Rough figures, taken from calculations and perturbed at random.

The entry for R-3c Al2O3(0001) on Fm-3m Li2S(111) records the approximate r2SCAN+rVV10 with HSE06 band edges valence-band edge of Al2O3 above that of Li2S as about -1.06 eV.
The approximate r2SCAN+rVV10 with HSE06 band edges number for the valence-band edge of GeTe above that of Cu2ZnGeSe4 of R3m GeTe(11-20) on I-42m Cu2ZnGeSe4(101) is 0.41 eV.
The predicted valence-band edge of ZnIn2Te4 above that of AlSb for ZnIn2Te4 (100)/AlSb (100), using approximate r2SCAN+rVV10 with HSE06 band edges, is about -0.3 eV.
As for C2221 Y3TaO7(110) on P-3m1 CaMg2As2(0001), the valence-band edge of Y3TaO7 above that of CaMg2As2 with approximate r2SCAN+rVV10 with HSE06 band edges comes out at about -3.06 eV.
We consider BaZnO2 (10-10)/NaI (110), for which the approximate r2SCAN+rVV10 with HSE06 band edges valence-band edge of BaZnO2 above that of NaI is -0.2 eV.
Note that the approximate r2SCAN+rVV10 with HSE06 band edges valence-band edge of MnF2 above that of LaScO3 for P42/mnm MnF2(100) on Pnma LaScO3(001) is about 0.5 eV.
Modelling SiB3 (010)/Zn2SnO4 (100) [spinel (110)] with approximate r2SCAN+rVV10 with HSE06 band edges, one finds that the valence-band edge of SiB3 above that of Zn2SnO4 is about 1.92 eV.
The approximate r2SCAN+rVV10 with HSE06 band edges valence-band edge of Ge2Sb2Te5 above that of Na3As for Ge2Sb2Te5 (0001)/Na3As (0001) is 0.10 eV.
